crystal	symmetry	theory	plasma frequency [eV]
Mg₂CuPt	P4/mmm, tetragonal	ML-DFT-r2SCAN	7.39
Y₃RuPt₃	C2/m, monoclinic	ML-DFT-r2SCAN	2.56
Zr₃ScTe₉Os₂Rh₆Au₃	P2₁/m, monoclinic	ML-r2SCAN+rVV10	1.89
Zr8Pb12N13	Cmmm	ML-DFT-r2SCAN	3.50
Tm₂Bi₃Ga₅	C2/c, monoclinic	ML-DFT-r2SCAN	3.26
Sc₆AuSe₃O₂	P4mm, tetragonal	ML-DFT-r2SCAN	2.51
Y₆GaP₂Se₃	C2/m, monoclinic	ML-DFT-r2SCAN	3.09
Sb₂Rh₂In	C2/c, monoclinic	ML-DFT-r2SCAN	2.93
TaCoNiPt	Pmmm, orthorhombic	ML-DFT-r2SCAN	2.87
LaHfRh	Pnma, orthorhombic	ML-DFT-r2SCAN	2.85
TaPd₉Al₂	P4/mmm, tetragonal	ML-DFT-r2SCAN	3.10
Ca2Ni4GaSi3	P-4m2	ML-DFT-r2SCAN	4.81
Ni8Cu6Sb5	I-4	ML-r2SCAN+rVV10	3.41
Zn₂LaSb₂	R3̄m, rhombohedral	ML-r2SCAN+rVV10	3.63
Sc₄GeTeS₂	P2/m, monoclinic	ML-DFT-r2SCAN	3.51
YbMn₂	P6₃/mmc, hexagonal	ML-DFT-r2SCAN	1.53